{"formula": "amorphous S54Zr46 oxide", "xc": "ML-r2SCAN+rVV10", "remark": "a learned potential made the glass", "mean coordination of the cations": 4.95}
{"formula": "a-Bi-Si-Ti-O (cation ratio Bi:Si:Ti = 57:30:13)", "xc": "ML-r2SCAN+rVV10", "remark": "a learned potential made the glass", "mean coordination of the cations": 4.99}
{"formula": "a-Zn-Hf-Ge-O (cation ratio Zn:Hf:Ge = 69:29:2)", "xc": "ML-r2SCAN+rVV10", "remark": "a learned potential made the glass", "mean coordination of the cations": 4.78}
{"formula": "amorphous Hf43W37Al20 oxide", "xc": "ML-r2SCAN+rVV10", "remark": "a learned potential made the glass", "mean coordination of the cations": 5.44}
{"formula": "a-Si-Sr-Al-O (cation ratio Si:Sr:Al = 63:23:14)", "xc": "ML-r2SCAN+rVV10", "remark": "a learned potential made the glass", "mean coordination of the cations": 4.66}
{"formula": "amorphous Zn93Mg7 oxide", "xc": "ML-r2SCAN+rVV10", "remark": "a learned potential made the glass", "mean coordination of the cations": 4.05}
{"formula": "amorphous Hf/Y-doped TeO2 (16 cation % Hf and 6 cation % Y)", "xc": "ML-r2SCAN+rVV10", "remark": "a learned potential made the glass", "mean coordination of the cations": 4.52}
{"formula": "a-B-Mg-O (cation ratio B:Mg = 57:43)", "xc": "ML-r2SCAN+rVV10", "remark": "a learned potential made the glass", "mean coordination of the cations": 3.99}